Estimated by a model fitted to DFT

As on O's site next to I on O's site in bixbyite In2O3 [Ia-3] was studied in estimated hybrid DFT (HSE06), where its binding energy (positive if they attract) (As_O(-1) + I_O(+1) → As_O–I_O(0)) equals 0.66 eV.
Within ML-predicted hybrid DFT (HSE06), Na on Hf's site next to interstitial Li in monoclinic HfO2 [P21/c] is found to have a binding energy (positive if they attract) (Na_Hf(-3) + Li_i(+1) → Na_Hf–Li_i(-2)) of 1.47 eV.